Estimates from a network trained on simulations for materials that may not exist (not first-principles results):

Ag2NiGeS4 in #1, Ag_Ge, in the growth limit that most favours this defect
functional: ML-r2SCAN+rVV10 with HSE06 band edges
remark: further charges may be stable
formation energy ΔE_f with the Fermi level at the center of the bandgap: 1.67 eV

amorphous Fe60Si21Zn19 oxide
functional: ML-r2SCAN+rVV10
remark: a learned potential made the glass
formation energy per atom: -2.23 eV atom⁻¹

K2Sc2Ti3O10 in #139
functional: ML-hybrid DFT (HSE06)
estimated bandgap energy: 3.67 eV

Sr2ScMn2 in #127
functional: ML-DFT (r2SCAN)
free-carrier plasma frequency: 1.93 eV

amorphous Al0.76Zr0.16Si0.08O1.48N0.09
functional: ML-DFT (r2SCAN)
remark: a learned potential made the glass
ε(0): 10.5

Ti5Al2C3(0001)/Y2O3(110)
functional: ML-r2SCAN+rVV10
remark: this method failed a lab check
work of separation: 1.81 J/m²

amorphous In57Ga16Al15Sn12 oxide
functional: ML-r2SCAN+rVV10
remark: a learned potential made the glass
volumetric mass density: 6.16 g cm⁻³

Sm3O3(PO4) in #12
functional: ML-r2SCAN+U and PBEsol+U
static dielectric constant ε_0: 13.1

ZnTe(001) covered by Sc5Pb3
functional: ML-r2SCAN with HSE06 band edges
remark: this method failed a lab check
Schottky barrier to the conduction band: 0.79 eV

LaOsSc3 in #107, (100) slab
functional: ML-DFT (r2SCAN)
vacuum work function: 2.95 eV

Zn3Si5Sn5Pt2O25 in C2/c, (001) surface
functional: ML-r2SCAN+rVV10
ionisation energy: 5.85 eV

body-centered cubic Pt, isolated Cu impurity
functional: ML-DFT (r2SCAN)
solution energy E_sol (elemental solute reference): -0.42 eV

ZnV2O6(201) covered by MgI2(0001)
functional: ML-r2SCAN+rVV10 with HSE06 band edges
ΔE_v (MgI2 relative to ZnV2O6): 2.25 eV

PbPoS3 in Pnma
functional: ML-r2SCAN+rVV10
directionally averaged lattice thermal conductivity κ_l at 300 K for a monoisotopic composition (Peierls–Boltzmann equation, r2SCAN): 1.05 W/mK

a-SiO2/a-HfO2 interface with Li–In oxide interlayer (cation ratio 75:25)
functional: ML-DFT (r2SCAN)
remark: a learned potential made the glass; this method failed a lab check; the HfO2 is largely crystalline
threshold voltage shift ΔV_th: -0.760 V

β-gallia-structured Al2O3(100)–CuAu(101) interface
functional: ML-r2SCAN+rVV10
remark: this method failed a lab check
work of separation: 0.57 J/m²

monolayer BiOCl supported on Nb(110)
functional: ML-r2SCAN+rVV10
rigid work of separation: 1.04 J/m²

AlP0.9375As0.0625/Ga0.8125In0.1875P interface grown on GaP(001)
functional: ML-HSE06 + spin-orbit coupling
remark: this method failed a lab check
ΔE_c (In0.1875Ga0.8125P relative to AlAs0.0625P0.9375): 0.55 eV

SbGaSe in #6
functional: ML-hybrid DFT (HSE06)
high-frequency dielectric constant: 7.77

monolayer WS2 on Zr(0001)
functional: ML-r2SCAN+rVV10
rigid work of separation: 2.49 J/m²

monoclinic BiVO4(010) covered by MgF2(100)
functional: ML-r2SCAN+rVV10 with HSE06 band edges
ΔE_v (MgF2 relative to BiVO4): -3.07 eV

amorphous Hf0.46La0.43Si0.11O1.17N0.41
functional: ML-DFT (r2SCAN)
remark: a learned potential made the glass
ε(0): 22.1

Ba2LaYCu2Se6 in #63
functional: ML-r2SCAN+rVV10
enthalpy of formation: -1.86 eV atom⁻¹

SrAg4Ga2 in I4/mmm
functional: ML-r2SCAN+rVV10
B_0: 78 GPa

BaInO3 in #162
functional: ML-r2SCAN, quasi-harmonic to first order
average linear CTE at 300 K (r2SCAN): 12.1 ×10⁻⁶ K⁻¹

Ba4SrSnSe6S7 in Cmce, (100) surface, from the bulk band edges
functional: ML-hybrid DFT (HSE06)
ionisation energy: 5.34 eV

V3Ge(110)/TmAu(110)
functional: ML-r2SCAN+rVV10
remark: this method failed a lab check
work of separation: 3.29 J/m²

I4/mcm CuAl2(110) on Pm-3m Ni3Ge(100), fit 3
functional: ML-r2SCAN+rVV10
remark: this method failed a lab check
work of separation: 4.94 J/m²

amorphous Si56Ga44 oxide
functional: ML-DFT (r2SCAN)
remark: a learned potential made the glass
ε(0): 6.07

Cs3AsSe4 in Pnma, (010) surface
functional: ML-DFT (r2SCAN)
ionisation energy: 4.01 eV

Ba2ZnSe3 in #62, Vac_Zn
functional: an ML model of the study of a defect (r2SCAN+rVV10, against HSE06's band edges)
remark: further charges may be stable
E_f(defect) at E_F = (E_V + E_C)/2 for the most favorable chemical potentials: 0.22 eV

amorphous Nb46Se31W23 oxide
functional: ML-DFT (r2SCAN)
remark: a learned potential made the glass
ε(0): 16.6